Estimates for ideal, clean interfaces

crystal; method; work of separation [J/m²]
orthorhombic CaTi2O4(021) grown on cubic FeCo(110); estimated r2SCAN+rVV10; 3.55
β-BaO2H2(001) grown on rhombohedral CdCl2(0001); estimated r2SCAN+rVV10; 0.3